Rough figures, taken from calculations and perturbed at random

compound  symmetry  system  method  remark  result
hexagonal gallium nitride  -  (Al_{Ga}–Mg_{Ga}) defect complex  approximate hybrid DFT (HSE06)  -  acceptor level (-/0) below Ec 3.25 eV
ZrSiO4  I41/amd  N on O's site next to P on Si's site  approximate hybrid DFT (HSE06)  -  donor level (0/+) below Ec 4.61 eV
HfO2  Pca21  C on O's site next to Ta on Hf's site  approximate hybrid DFT (HSE06)  C_O–Ta_Hf(+7) may not be converged; the host may rearrange around C_O–Ta_Hf(+5)  transition level (5+/7+) below Ec 4.2 eV
4H-silicon carbide  -  (P_{Si}–S_{C}) defect complex  approximate hybrid DFT (HSE06)  -  double donor level (+/2+) below Ec 1.63 eV
ordered Hf0.5Zr0.5O2  Pc  (N_{O}–V_{O}) defect complex, atomically ordered alloy  approximate hybrid DFT (HSE06)  a level of N_O–v_O may be missing  double acceptor level (2-/-) below Ec 0.1 eV
C-type scandia  -  V_{Sc}  approximate hybrid DFT (HSE06)  the host may rearrange around v_Sc(+1)  donor level (0/+) below Ec 4.51 eV
zircon-type hafnium silicate  -  (N_{O}–V_{O}) defect complex  approximate hybrid DFT (HSE06)  -  double donor level (+/2+) below Ec 5.14 eV
cubic yttria  -  (Al_{Y}–Hf_{Y}) defect complex  approximate hybrid DFT (HSE06)  -  double donor level (+/2+) below Ec 4.56 eV
c-indium(III) oxide  -  (C_{O}–C_{O}) defect complex  approximate hybrid DFT (HSE06)  a level of C_O–C_O may be missing  transition level (2+/4+) below Ec 1.34 eV
InGaZnO4  P2/m  Al on Ga's site next to Li on Zn's site, an ordered alloy  approximate hybrid DFT (HSE06)  -  donor level (0/+) below Ec 3.29 eV
2H-tungsten diselenide  P6_3/mmc  (Ta_{W}–V_{W}) defect complex  approximate hybrid DFT (HSE06)  -  acceptor level (-/0) below Ec 1.11 eV
zinc-blende Si0.5Ge0.5  -  (B_{Ge}–B_{Si}) defect complex, atomically ordered alloy  approximate hybrid DFT (HSE06)  at or just beyond a band edge in HSE06  transition level (2-/0) below Ec 1 eV